Estimated by a model fitted to DFT

crystal; symmetry; system; functional; remark; result
zinc-blende ZnSe; F-43m, cubic; zirconium interstitial migration, doubly positive; ML-estimated HSE06; -; migration barrier 1.52 eV
monoclinic hafnia; -; complex formed by vanadium in an interstitial position and zirconium substituting for hafnium; ML-estimated HSE06; -; E_bind (> 0 is attractive) for Zr_Hf^{0} + vanadium_i^{0} → (Zr_Hf–vanadium_i)^{0} 0.12 eV
sphalerite (zinc sulphide); -; complex formed by chromium in an interstitial position and carbon substituting for zinc; ML-estimated HSE06; shallow levels aren't counted; (1+/2+) level relative to the valence band maximum 1.1 eV
Ga2O3; C2/m; N migration by the interstitial mechanism, β-phase, charge -3; ML-predicted HSE06; -; migration barrier 1.87 eV
tetragonal STO; -; complex formed by yttrium substituting for titanium and nitrogen substituting for oxygen; ML-HSE06; shallow levels aren't counted; (2+/3+) level relative to the valence band maximum 1.48 eV
zinc-blende GaAs; F-43m; Zn on Ga's site next to interstitial Cl; ML-estimated HSE06; shallow levels aren't counted; (1-/0) level relative to the valence band maximum 1.08 eV
diamond-cubic silicon; Fd-3m, cubic; migration of the Be_Si–V_Si pair, singly negative; surrogate HSE06; -; migration barrier 1.82 eV
hafnon (hafnium silicate); -; complex formed by cobalt in an interstitial position and rhenium substituting for hafnium; ML-estimated HSE06; -; E_bind (> 0 is attractive) for neutral defects 1.98 eV
rock-salt zirconium nitride; Fm-3m, cubic; migration of the La_N–V_N pair; ML-estimated r²SCAN; -; migration barrier 4.28 eV
bixbyite In2O3; Ia-3; P on O's site next to Zr on In's site; estimated HSE06; -; E_bind (> 0 is attractive) for P_O^{1+} + Zr_In^{1+} → (P_O–Zr_In)^{2+} -0.3 eV
Si3N4; P63/m; C migration by the interstitial mechanism, β-phase, charge +2; ML-estimated r²SCAN; -; migration barrier 0.96 eV
monoclinic zirconium dioxide; P21/c, monoclinic; complex formed by potassium in an interstitial position and indium substituting for zirconium; surrogate HSE06; shallow levels aren't counted; (0/1+) level relative to the valence band maximum 0.4 eV
α-germanium; -; complex formed by substitutional tellurium and substitutional gallium; ML-HSE06; -; E_bind (> 0 is attractive) for neutral defects 1.58 eV
2H-molybdenum disulphide; P63/mmc, hexagonal; complex formed by tantalum substituting for molybdenum and magnesium substituting for molybdenum; ML-estimated HSE06; -; E_bind (> 0 is attractive) for Mg_Mo^{0} + Ta_Mo^{1-} → (Mg_Mo–Ta_Mo)^{1-} 0.25 eV
zinc-blende indium phosphide; F-43m, cubic; complex formed by tungsten substituting for indium and arsenic substituting for phosphorus; ML-HSE06; shallow levels aren't counted; (0/1+) level relative to the valence band maximum 1.28 eV
cubic diamond (carbon); -; complex formed by nickel in an interstitial position and substitutional phosphorus; estimated HSE06; -; E_bind (> 0 is attractive) for P_C^{1+} + Ni_i^{0} → (P_C–Ni_i)^{1+} 0.06 eV